## K3Ca2PaSeCl9 (space group P-1)
ML-r2SCAN+rVV10 results
remark: without LO-TO splitting
highest zone-center phonon frequency: 290 cm⁻¹

## amorphous SiO₂/HfO₂ stack with an oxide layer whose cations are 50% cesium and 50% tungsten
ML-r2SCAN meta-GGA results
remark: a learned potential made the glass; this method failed a lab check; the HfO2 is largely crystalline
threshold shift: -1.23 V

## amorphous ZrO₂ with a crystalline TcW metal gate
ML-r2SCAN meta-GGA results
remark: a learned potential made the glass
unrelaxed work of separation: 2.9 J/m²

## amorphous SiO₂/HfO₂ stack with an oxide layer whose cations are 75% holmium and 25% germanium
ML-r2SCAN meta-GGA results
remark: a learned potential made the glass; this method failed a lab check; the HfO2 is largely crystalline
threshold shift: -0.29 V

## In₂O₂(O₂) (space group C2/m)
ML-HSE06 hybrid DFT results
electronic permittivity: 3.8

## junction between Sn and In₀.₅Ga₀.₅P, pseudomorphic on In₀.₇₅Ga₀.₂₅P(001)
ML-HSE06 + spin-orbit coupling results
remark: this method failed a lab check
electron barrier from the first layer into the second: 0.1 eV

## CaMgPd6O14 (space group C2/m)
ML-r2SCAN meta-GGA results
shear modulus: 43 GPa

## ZnCN2 (space group R-3m)
ML-r2SCAN meta-GGA results
mean linear thermal expansion at 300 K: 13 ppm/K

## amorphous Hf51Ti32Zr17 oxide
ML-r2SCAN+rVV10 results
remark: a learned potential made the glass
formation energy: -3.6 eV/atom

## film of PdSi(111) (Pnma) on PbS(100) (Fm3̄m)
ML-r2SCAN+rVV10 with HSE06 band edges results
remark: this method failed a lab check
electron barrier: -0.1 eV

## MnHfN₂ (space group P3m1)
ML-r2SCAN meta-GGA results
bulk modulus: 187 GPa

## Ge₂N₂S (space group P3̄m1)
ML-r2SCAN meta-GGA results
bulk modulus: 72 GPa

## amorphous Ni80Ga11Si9 oxide
ML-r2SCAN+rVV10 results
remark: a learned potential made the glass
formation energy: -1.7 eV/atom

## YSi₂(101̄1) (P6/mmm) grown on GdGaO₃(100) (Pnma)
ML-r2SCAN+rVV10 results
remark: this method failed a lab check
work of separation: 1.3 J/m²

## MgIn₂Te₄ (space group I4̄)
ML-r2SCAN meta-GGA results
mean lattice thermal conductivity with one isotope of each element at 300 K by the Boltzmann equation in r2SCAN: 3.1 W/(m K)

## Al₆Tl₂Sb₂Te₃S₁₀ (space group P3)
ML-rev-vdW-DF2 results
formation energy: -0.8 eV per atom

## Mg₄Pd₃Pt₃Au₈ (space group C2/m)
ML-r2SCAN meta-GGA results
plasma frequency: 5.0 eV

## LuNb₃ (space group Pmma)
ML-r2SCAN meta-GGA results
shear modulus: 32 GPa

## I-42d AgAlSe2(110) on Cmc21 Si2N2O(110), fit 3
ML-r2SCAN+rVV10 with HSE06 band edges results
valence offset (film less substrate): 1.5 eV

## amorphous Ti52Si25Hf23 oxide
ML-r2SCAN+rVV10 results
remark: a learned potential made the glass
formation energy: -3.3 eV/atom

## Rb₂Sn₂BiAs (space group Cc)
ML-r2SCAN+rVV10 results
mean lattice thermal conductivity with one isotope of each element at 300 K by the Boltzmann equation in r2SCAN: 0.4 W/(m K)

## Fe2RhPd (space group P4/mmm)
ML-r2SCAN meta-GGA results
plasma frequency: 5.5 eV

## TlPd₄Se₂ (space group Cmmm), (010) face
ML-RPBE results
adsorption energy of H by RPBE: 0.2 eV

## a-Ag₁₅Te₄Se₈₁
ML-r2SCAN+rVV10 results
remark: a learned potential made the glass
formation energy: 0.1 eV/atom

## Y₄BiO₄I (space group Cmmm)
ML-r2SCAN meta-GGA results
mean electron effective mass: 1.5 electron masses

## Ag₇AsS₆ (space group P2₁3)
ML-r2SCAN meta-GGA results
hole mass: 4 m_e

## Sn(OH)Br (space group Pbam)
ML-r2SCAN meta-GGA results
static dielectric constant: 24

## Ba₄Ag₃ (space group R3̄m)
ML-r2SCAN meta-GGA results
shear modulus: 8 GPa

## Sr₈Ti₅Tc₃O₂₄ (space group Pmmm)
ML-r2SCAN+U results
remark: without LO-TO splitting
highest zone-center phonon frequency: 842 cm⁻¹

## Pd(110)/monolayer MoSe₂ contact
ML-r2SCAN+rVV10 with HSE06 band edges results
remark: this method failed a lab check
electron barrier: 1.0 eV

## a-Ge₆As₃₀Te₃₂Se₃₂
ML-HSE06 hybrid DFT results
remark: a learned potential made the glass
predicted gap without tail states: 1.7 eV

## a-Sn₁₇Ge₁₉Te₅₅S₉
ML-r2SCAN+rVV10 results
remark: a learned potential made the glass
Young's modulus: 24 GPa